According to ML-r2SCAN, the La-Ru-Al compound LaRu2Al10 (space group #63) has a lowest plasma frequency of 1.87 eV.
At the ML-r2SCAN+rVV10 level, Pa2WS4(TeS3)2 (space group C2/c) (at 300 K) shows a median speed (heat carriers) of 1.69 km/s.
According to ML-r2SCAN shifted to the HSE06 gap, NaCoS2 (space group P-3m1) has an onset of direct absorption at 10 per μm of 2.73 eV.
At the ML-r2SCAN+rVV10 with HSE06 band edges level, Sn(100) [I41/amd] on top of ZrCoBi(110) [F-43m] (remark: this method failed a lab check) shows a hole barrier of 0.74 eV.
At the ML-r2SCAN level, PdPtBe4 (space group F-43m) shows an estimated band gap with spin-orbit coupling of 0.00 eV.
According to ML-r2SCAN+rVV10, Ca3Sn2S7 (calcium tin sulfide) (space group #173) has a Young's modulus of 51 GPa.
According to ML-r2SCAN+rVV10 with HSE06 band edges, a Hf2N2S(0001) [P-3m1]/SrTiO3(100) [Pm-3m] junction has a conduction offset (film less substrate) of 0.21 eV.
According to ML-r2SCAN, Hf3NiOPdAl3 (space group P-6) has a universal anisotropy index of 0.62.
At the ML-r2SCAN level, the Er-Pd-Al compound ErPd3Al2 (space group #191) shows a reflectance (dip in reflectance) of 41.6 %.
At the ML-r2SCAN+rVV10 level, Li32H26Mn2P4O10 (space group #2) shows an estimated least direct gap slope with log volume of 0.24 eV.
According to ML-r2SCAN, LiRbGd2O4 (lithium rubidium gadolinium oxide) (space group #187) has a largest atomic moment of 6.9 μB.
According to ML-r2SCAN, Pd[B(OH)4]Cl (space group P4/n) has an elastic constant (C44) of 20.3 GPa.
According to ML-r2SCAN+rVV10 and r2SCAN, Sr5As2Te2 (space group Cmcm) has an elastic constant (C33) of 58 GPa.
According to ML-r2SCAN, a neutral S vacancy in CuSc2S4 (space group Fd-3m) (S-rich) has a unrelaxed formation energy of 2.59 eV.
According to ML-r2SCAN, Au6SnF12 (gold tin fluoride) (space group #148) has a hydrostatic bulk modulus of 40 GPa.
At the ML-r2SCAN+U level, AlIrO4 (space group Cmmm) shows an interband ε2 (1.25 eV) of 6.1.
At the ML-r2SCAN level, Y5Co2O12 (space group C2/m) shows a magnetisation of 0.114 T.
At the ML-r2SCAN level, AlSbF6 (space group #225) shows a widest phonon gap of 64 cm-1.
At the ML-r2SCAN level, InOCl (space group P4/nmm) shows a highest phonon frequency of 614 cm-1.
According to ML-r2SCAN+SOC, Cs6Rb5Na4As2N3 (space group #14) has a r2SCAN gap with the coupling of 0.46 eV.
According to ML-r2SCAN, RuIr14Sn (space group Cmmm) has a magnetisation of 0.026 T.
According to ML-r2SCAN+rVV10, BaIrAs2 (barium iridium arsenide) (space group #63) has a least unscreened plasma energy over polarisations of 2.37 eV.
At the ML-r2SCAN+rVV10 level, amorphous Ge47Te46S7 (remark: a learned potential made the glass) shows a mean coordination of 2.9.
At the ML-r2SCAN level, Sr2Sc2(B2O5)(BO3)2 (space group #2) shows a hole Frohlich coupling of 7.3.